crystal & functional & remark & formation energy per atom (E$_{form}$) [eV per atom] \\
\hline
glassy Si–Zr–Hf–O–N (23.3 at.% Si, 8.2 at.% Zr, 7.4 at.% Hf, 28.1 at.% O and 33 at.% N) & ML-r²SCAN+rVV10 & a learned potential made the glass & -2.1 \\
amorphous Al64Nb36 oxide & ML-r²SCAN+rVV10 & a learned potential made the glass & -3.1 \\
amorphous Sb9In13Ge7S71 & ML-r²SCAN+rVV10 & a learned potential made the glass & -0.3 \\
glassy SiCNO (atomic ratio Si:C:N:O = 18:24:51:7, 2.309 g/cm3) & ML-r²SCAN+rVV10 & a learned potential made the glass & -0.8 \\